# Machine-learning estimates for possibly hypothetical materials

amorphous Ti53Ge47 oxide by ML-r2SCAN+rVV10 (remark: a learned potential made the glass) → Young modulus 79 GPa
amorphous PrYO3 on monolayer WSe2 by ML-r2SCAN with hybrid band edges (remark: a learned potential made the glass; this method failed a lab check; 4f levels left out) → ΔEc (PrYO₃ minus WSe₂) 2.87 eV
CsLiMo₃O₁₀ (space group Pnma, no. 62) by ML-HSE → predicted bandgap 4.24 eV
AsLi₆Sb (space group I4₁/amd, no. 141), missing Li atom (v_Li), at the chemical potential limit most favorable to the defect by ML-r2SCAN with HSE06 band edges (remark: further charges may be stable) → ΔHf (EF = E_VBM + Eg/2) 0.03 eV
amorphous Zn44Sn38Ga18 oxide by ML-r2SCAN+rVV10 (remark: a learned potential made the glass) → density 6.05 g/cc
B₄GaMo₂V (space group Pmmm, no. 47) by ML-r²SCAN → shear modulus 156 GPa
AsO₈RbV₂ (space group P-3, no. 147) by ML-r²SCAN → hole mass 5.2 m0
BeMoN₄WZn (space group R3m, no. 160) by ML-r²SCAN → K0 282 GPa
cubic CdS(110)/AlInAs₂(112) [zincblende (110)] heterojunction, lattice match 4 by ML-r2SCAN+rVV10 with HSE06 band edges → barrier height for holes going from CdS to AlInAs₂ -1.33 eV
AlNi₈P₂ (space group Immm, no. 71) by ML-r²SCAN → E_form -0.44 eV/atom
monolayer phosphorene contacted by Cd(10-10) by ML-r2SCAN+rVV10 with HSE06 band edges (remark: this method failed a lab check) → n-type SBH 0.32 eV
CaMg on amorphous Al2O3 by ML-r²SCAN (remark: a learned potential made the glass; this method failed a lab check) → effective work function of the metal on the dielectric 3.29 eV
Bi₂Fr₃NbO₁₂V₂ (space group C2/c, no. 15) by ML-r²SCAN → E_form -2.28 eV/atom
In₂Se₄Zn (space group Fd-3m, no. 227) by ML-HSE → high-frequency relative permittivity 7.65
amorphous Se51Mg37Y12 oxynitride with 11% N by ML-r²SCAN (remark: a learned potential made the glass) → ΔEf -2.15 eV/atom
MnO₄Pb₂ (space group P-42₁c, no. 114) by ML-HSE → predicted bandgap 2.45 eV
O₂Ti (space group C2/c, no. 15), Ti interstitial (Tiᵢ) by ML-DD-RSH-CAM (remark: further charges may be stable) → acceptor ionization energy (1-/0) 6.07 eV
BaInS₄Tl (space group Pnma, no. 62) by ML-r2SCAN+rVV10 → E_form -1.07 eV/atom
2L-YFe₂ by ML-r2SCAN+rVV10 (remark: this method failed a lab check) → reversible work of separation per unit interface area 0.384 J/m^2
Ba9As4S15 (space group C2) by ML-r2SCAN+rVV10 → conduction-band effective mass 1.32 m0
BiCa₇O₄₈Ru₁₆ (space group P2/c, no. 13) by ML-r2SCAN+U → K0 111 GPa
amorphous SiO₂/HfO₂ gate stack with SmO_x dipole layer by ML-r²SCAN (remark: a learned potential made the glass; this method failed a lab check; the HfO2 is largely crystalline) → change in threshold voltage -0.492 V
HgZnS2 (space group Pmc21), Hg on Zn's site, in the growth that favours it most by ML-r2SCAN with HSE06 band edges (remark: further charges may be stable) → ΔHf (EF = E_VBM + Eg/2) 0.08 eV
Ge₄O₉Pb (space group C2, no. 5) by ML-r²SCAN → high-frequency relative permittivity 3.73
AlFe₂GaO₆ (space group R3, no. 146) by ML-r²SCAN (remark: without LO-TO splitting) → highest phonon wavenumber at q = 0 (without LO–TO splitting) 693 cm^-1
Ir(111) on N-ended Ti3AlN(001) (antiperovskite structure) by ML-r2SCAN+rVV10 (remark: this method failed a lab check) → interfacial cleavage energy 4.45 J/m^2
Cu₂S₄SnZn (space group I-42m, no. 121), Fe atom occupying a Sn lattice site (Fe_Sn) by ML-r2SCAN with HSE06 band edges (remark: further charges may be stable) → acceptor ionization energy (1-/0) 0.43 eV
3C-SiC(001)–Ti₃Ir interface by ML-r2SCAN with HSE06 band edges (remark: this method failed a lab check) → n-type SBH 0.22 eV
a-Ge₀.₉Y₀.₁O₁.₉₅–monolayer WSe₂ interface by ML-r2SCAN with hybrid band edges (remark: a learned potential made the glass; this method failed a lab check) → ΔEc (Ge₀.₉Y₀.₁O₁.₉₅ minus WSe₂) -0.10 eV
HfMgO₆ScTi (space group R3, no. 146) by ML-r2SCANh → predicted bandgap 1.95 eV
40.8Al₂O₃–59.2SiO₂ glass (mol%) by ML-HSE (remark: a learned potential made the glass) → predicted electronic gap counting tail states 5.63 eV
glassy Co₈₆Y₁₁P₃ by ML-r²SCAN (remark: a learned potential made the glass) → energy of formation 0.00 eV/atom